Output of a DFT surrogate

ML-r²SCAN gives Sc29Ta8Na43 (space group I-42m) an estimated band gap of 0.00 eV. ML-r2SCAN+rVV10 predicts that TaS2Br2 (space group P-1) has an estimated band gap of 1.63 eV. ML-r2SCAN+rVV10 gives ZnGa2HfS6 (space group P1) an estimated band gap of 2.09 eV. ML-r²SCAN gives InNd2TlS4 (space group P-1) (remark: 4f levels left out) an estimated band gap of 1.58 eV. ML-r²SCAN gives Ti6NiIr (space group P2) an estimated band gap of 0.00 eV. ML-r2SCAN+rVV10 gives RbSrBiBr6 (space group P-31c) an estimated band gap of 4.12 eV. ML-GGA-PBEsol predicts that RhCB2 (space group Pmc21) has an estimated band gap of 0.00 eV. ML-r²SCAN gives Al4GeC4 (space group P63mc) an estimated band gap of 1.24 eV.